Machine-learning estimates, not calculations

Q: What does ML-estimated r²SCAN+rVV10 give for hexagonal Pt2Ge(10-10) on top of orthorhombic Y3TaO7(110) (remark: this method failed a lab check: work of separation)?
A: The work per unit area to separate the interface into two free surfaces is 1.68 J m⁻².

Q: What does ML-estimated r²SCAN+rVV10 give for cubic silver(110) on top of cubic strontium titanate (100) (remark: this method failed a lab check: work of separation)?
A: The work per unit area to separate the interface into two free surfaces is 1.05 J m⁻².

Q: What does ML-estimated r²SCAN+rVV10 give for tungsten(100) (Pm-3n) on top of cubic aluminum(111)?
A: The work per unit area to separate the interface into two free surfaces is 4.27 J m⁻².

Task: estimate the ML-estimated r²SCAN+rVV10 result for the TiO2-ended strontium titanate (001)–aluminum(111) interface (remark: this method failed a lab check: a work of adhesion's change between two substrates).
Answer: reversible work per unit area to separate the interface into two free surfaces 1.37 J m⁻²

Q: What does ML-estimated r²SCAN+rVV10 give for hexagonal zirconium diboride (11-20) on top of cubic cobalt aluminide (100)?
A: The work per unit area to separate the interface into two free surfaces is 5.5 J m⁻².

Q: What does ML-estimated r²SCAN+rVV10 give for cubic potassium fluoride (100) on top of tetragonal CZTSe(001)?
A: The work per unit area to separate the interface into two free surfaces is 0.48 J m⁻².

Task: estimate the ML-estimated r²SCAN+rVV10 result for cubic molybdenum(100) on top of cubic barium fluoride (111) (remark: this method failed a lab check: work of separation).
Answer: work per unit area to separate the interface into two free surfaces 0.86 J m⁻²

Task: estimate the ML-estimated r²SCAN+rVV10 result for cubic CuAu3(110) on top of cubic barium oxide (100) (remark: this method failed a lab check: work of separation).
Answer: work per unit area to separate the interface into two free surfaces 1.27 J m⁻²

Q: What does ML-estimated r²SCAN+rVV10 give for Pm-3n Cr3Si(110) on Fd-3m LiGa(100)?
A: The work per unit area to separate the interface into two free surfaces is 3.27 J m⁻².

Task: estimate the ML-estimated r²SCAN+rVV10 result for cubic niobium(110) on top of tetragonal iron platinum (101).
Answer: work per unit area to separate the interface into two free surfaces 4.55 J m⁻²

Q: What does ML-estimated r²SCAN+rVV10 give for P63/mmc Re(10-10) on R-3m SmSI(0001) (remark: this method failed a lab check: work of separation)?
A: The work per unit area to separate the interface into two free surfaces is 0.47 J m⁻².

Q: What does ML-estimated r²SCAN+rVV10 give for cubic palladium(111) on top of cubic silver oxide (100) (remark: this method failed a lab check: work of separation)?
A: The work per unit area to separate the interface into two free surfaces is 2.45 J m⁻².